Estimates for ideal, clean interfaces

formula & functional & remark & W$_{sep}$ [J/m2] \\
\hline
SrNbO$_{3}$(100) [Pnma] grown on YPt$_{3}$(100) [Pm$\bar{3}$m] & ML-r2SCAN+rVV10 & - & 3.35 \\
Ru(0001) [P6$_{3}$/mmc] grown on CoSi$_{2}$(111) [Fm$\bar{3}$m] & ML-r2SCAN+rVV10 & - & 4.48 \\
I4/m Nb5Se4(110) on P212121 Ag2GeO3(001) & ML-r2SCAN+rVV10 & this method failed a lab check: work of separation & 1.45 \\
Fd-3m LuRh2(100) on Pm-3m TiIr3(110) & ML-r2SCAN+rVV10 & - & 4.64 \\
ScGe(111) [Cmcm] grown on La$_{2}$O$_{2}$S(0001) [P$\bar{3}$m1] & ML-r2SCAN+rVV10 & this method failed a lab check: work of separation & 1.01 \\
Pmmn Cu3Sn(001) on I-42d MgGeAs2(001) & ML-r2SCAN+rVV10 & this method failed a lab check: work of separation & 1.51 \\
ZrNi$_{3}$(0001) [P6$_{3}$/mmc] grown on BN(111)B [F$\bar{4}$3m] & ML-r2SCAN+rVV10 & this method failed a lab check: work of separation & 4.09 \\
P63/mmc Tc(10-11) on R-3m KLaO2(0001) & ML-r2SCAN+rVV10 & this method failed a lab check: work of separation & 0.5 \\
LaCuO$_{3}$(10$\bar{1}$4) [R$\bar{3}$c] grown on TiGa$_{3}$(112) [I4/mmm] & ML-r2SCAN+rVV10 & - & 3.06 \\
TiSi(210) [Pnma] grown on Ca$_{2}$Si(001) [Pnma] & ML-r2SCAN+rVV10 & this method failed a lab check: work of separation & 1.45 \\
AlNbO$_{4}$(001) [C2/m] grown on CdS(110) [F$\bar{4}$3m] & ML-r2SCAN+rVV10 & - & 0.49 \\
P4/mbm Mo3B2(110) on Fm-3m TbAs(100) & ML-r2SCAN+rVV10 & - & 2.72 \\
YSi$_{2}$(103) [I4$_{1}$/amd] grown on K$_{2}$HgO$_{2}$(001) [I4/mmm] & ML-r2SCAN+rVV10 & this method failed a lab check: work of separation & 0.33 \\
LaSeF(0001) [P6$_{3}$/mmc] grown on CdSe(0001)A [P6$_{3}$mc] & ML-r2SCAN+rVV10 & - & 0.8 \\
LaH$_{2}$(111) [Fm$\bar{3}$m] grown on Ag$_{3}$PSe$_{4}$(010) [Pmn2$_{1}$] & ML-r2SCAN+rVV10 & this method failed a lab check: work of separation & 1.94 \\
KPrS$_{2}$(10$\bar{1}$4) [R$\bar{3}$m] grown on GeO$_{2}$(100) [P4$_{2}$/mnm] & ML-r2SCAN+rVV10 & - & 0.68 \\
SrCaSi(001) [Pnma] grown on KBrO$_{3}$(11$\bar{2}$0) [R3m] & ML-r2SCAN+rVV10 & - & 1.3 \\
PtCoO$_{2}$(01$\bar{1}$2) [R$\bar{3}$m] grown on RbN$_{3}$(101) [I4/mcm] & ML-r2SCAN+rVV10 & this method failed a lab check: work of separation & 0.6 \\
Ti$_{4}$O$_{5}$(100) [I4/m] grown on WB$_{2}$(0001) [P6$_{3}$/mmc] & ML-r2SCAN+rVV10 & - & 3.7 \\
Pm-3m SmRh(110) on P42/mnm CrO2(101) & ML-r2SCAN+rVV10 & - & 3.45 \\
Co$_{2}$MnSi(111) [Fm$\bar{3}$m] grown on AgCuS(001) [Cmcm] & ML-r2SCAN+rVV10 & this method failed a lab check: work of separation & 2.82 \\
Si$_{3}$Ge(110) [P$\bar{4}$m2] [diamond structure (100)] grown on ZnS(110) [F$\bar{4}$3m] & ML-r2SCAN+rVV10 & - & 1.23 \\
Ti$_{3}$O(0001) [P$\bar{3}$1c] grown on Ho$_{2}$O$_{2}$Se(0001) [P$\bar{3}$m1] & ML-r2SCAN+rVV10 & this method failed a lab check: work of separation & 2.75 \\
TiSb$_{2}$(101) [I4/mcm] grown on PrH$_{2}$(110) [Fm$\bar{3}$m] & ML-r2SCAN+rVV10 & - & 1.49 \\
TlCl(100) [Pm$\bar{3}$m] grown on LaFeO$_{3}$(100) [Pnma] & ML-r2SCAN+rVV10 & - & 0.34 \\
Fe$_{3}$Al$_{2}$Si$_{4}$(010) [Cmcm] grown on KI(100) [Fm$\bar{3}$m] & ML-r2SCAN+rVV10 & this method failed a lab check: work of separation & 0.39 \\
Ir(110) [Fm$\bar{3}$m] grown on NbN(10$\bar{1}$1) [P$\bar{6}$m2] & ML-r2SCAN+rVV10 & - & 5.29 \\
Nb$_{3}$B$_{2}$(111) [P4/mbm] grown on AuSn(10$\bar{1}$0) [P6$_{3}$/mmc] & ML-r2SCAN+rVV10 & - & 2.92 \\
TaS$_{2}$(0001) [P6$_{3}$/mmc] grown on ScRh$_{3}$(111) [Pm$\bar{3}$m] & ML-r2SCAN+rVV10 & - & 2.61 \\
YRh$_{2}$(110) [Fd$\bar{3}$m] grown on YNiSb(110) [F$\bar{4}$3m] & ML-r2SCAN+rVV10 & this method failed a lab check: work of separation & 2.77 \\
Fe(110) on Mg-ended KMgF3(001) (cubic perovskite structure) & ML-r2SCAN+rVV10 & this method failed a lab check: a work of adhesion's change between two substrates & 0.59 \\
Au(111)/VN(001) & ML-r2SCAN+rVV10 & this method has passed no lab check, and failed one on pairs that react & 1.51 \\